# Values estimated by a neural network for real and hypothetical materials

Calculations on Pr₂LuBi₄As [C2, No. 5] with ML-DFT-r2SCAN yield a resistivity ρ at 300 K of 38.1 μΩ·cm. Calculations on NiCu₃ [Pm-3m, No. 221] with ML-DFT-PBEsol yield a resistivity ρ at 300 K of 2.69 μΩ·cm. With ML-DFT-r2SCAN, we obtain for SrMg₂Sn [Cmcm, No. 63] a resistivity ρ at 300 K of 43.9 μΩ·cm. With ML-DFT-r2SCAN, we obtain for ordered Mg₀.₅Zn₀.₅Hf [Pnma, No. 62] a resistivity ρ at 300 K of 78 μΩ·cm.